Surrogate-model predictions

tetragonal K₂MgH₄(001) with an orthorhombic AgCuS(010) overlayer; ML-r²SCAN+rVV10; W_sep 0.27 J m⁻²
hexagonal SrCuAs(112̄0) with an orthorhombic Hf₃AlN(001) overlayer; ML-r²SCAN+rVV10 (remark: this method failed a lab check: work of separation); W_sep 1.95 J m⁻²
hexagonal Pr(0001) with a Mn5Si3-type Ti₅Si₃(0001) overlayer; ML-r²SCAN+rVV10; W_sep 2.64 J m⁻²
cubic GaP(100) with a tetragonal Mn₃Ga(001) overlayer; ML-r²SCAN+rVV10 (remark: this method failed a lab check: work of separation); W_sep 2.67 J m⁻²
rhombohedral KLaO₂(0001) with a cubic CdSe(100) overlayer; ML-r²SCAN+rVV10; W_sep 0.38 J m⁻²
tetragonal Cu₂CdGeSe₄(001) with an orthorhombic Cr₃C₂(100) overlayer; ML-r²SCAN+rVV10 (remark: this method failed a lab check: work of separation); W_sep 2.41 J m⁻²
rhombohedral LaAlO₃(011̄2) with a face-centered cubic Au(111) overlayer; ML-r²SCAN+rVV10 (remark: this method failed a lab check: work of separation); W_sep 0.95 J m⁻²
tetragonal SrTiN₂(001) with a hexagonal ZrNi₃(101̄0) overlayer; ML-r²SCAN+rVV10 (remark: this method failed a lab check: work of separation); W_sep 1.4 J m⁻²